# ML estimates for possibly hypothetical materials (not first-principles results)

ML-r²SCAN gives the (Be_Cu + Cu_Be) defect complex in stannite Cu2BeSnS4 (charge: 0) an energy cost of swapping two nearby atoms of 0.25 eV.

ML-r²SCAN gives the (001) surface of AcPt2B2C [I4/mmm] a vacuum work function of 2.95 eV.